Ru₉Ni₆Sc₁₀La₁₅ (R3̄m) was studied in ML-r²SCAN, where its predicted band gap equals 0.00 eV. Within ML-r²SCAN, MgRu on top of a-ZrO₂ (remark: a learned potential made the glass) is found to have a unrelaxed work of separation of 2.26 J/m². AuTeCl₅ (P2₁/c) was studied in ML-r2SCAN+rVV10, where its hole mass equals 3.5 m_e. S migration by the interstitial mechanism in HgS (P63mc) (path: the easiest) was studied in ML-HSE06 on a learned potential's paths, where its migration barrier equals 0.25 eV. Within ML-r2SCAN+rVV10, ordered Mg₀.₅Zn₀.₅S (P3m1) (at T = 300 K) is found to have an isotopically pure lattice thermal conductivity of 19.2 W/(m K). the ordered ZrTe₁.₅Se₀.₅ (001) surface (P2₁/m) was studied in ML-r2SCAN+rVV10, where its surface energy equals 0.15 J/m2. GdScO₃(110) covered by ThN(100) was studied in ML-r2SCAN+rVV10 with HSE06 band edges (remark: this method failed a lab check; 4f levels left out), where its electron barrier equals 1.75 eV. Within ML-r2SCANh, MoLuO₄ (P1̄) is found to have a static permittivity of 16.5.